Approximate values: calculated results with some random noise added.

Q: What is the approximate HSE06 (+/2+) CTL below the CBM for the N-N pair (N(O)–N(O)) in disilicon dinitride oxide (Si2N2O) (Cmc21, orthorhombic)? A: 6.56 eV.
According to approximate HSE06, the (-/0) CTL below the CBM for the Si-Zr pair (Si(Al)–Zr(Al)) in aluminum nitride (AlN) (remark: the host may rearrange around Si_Al–Zr_Al(-1)) equals 0.8 eV.
System: S at a substitutional site in diamond (carbon); functional: approximate HSE06; (0/+) CTL below the CBM: 1.3 eV.
For the Cl-F pair (Cl(S)–F(S)) in 2H-molybdenum disulfide (remark: Cl_S–F_S(+2) has its parts in two layers), we find the approximate HSE06 (+/2+) CTL below the CBM to be 1.08 eV.
Going by approximate HSE06, the (2-/-) CTL below the CBM for Be on In's site next to C on P's site in zinc-blende InP (F-43m) should be 0.82 eV.
Applied to the C-Ti pair (C(O)–Ti(In)) in bixbyite indium oxide (remark: C_O–Ti_In(+7) has rearranged away from the named sites; the host may rearrange around C_O–Ti_In(+7); C_O–Ti_In(+7) may not be converged; the host may rearrange around C_O–Ti_In(+5); C_O–Ti_In(+5) may not be converged), approximate HSE06 gives the (5+/7+) CTL below the CBM as about 1.23 eV.
If you need the (0/+) CTL below the CBM for a Mg monovacancy in magnesium oxide (MgO), approximate HSE06 gives about 5.9 eV.
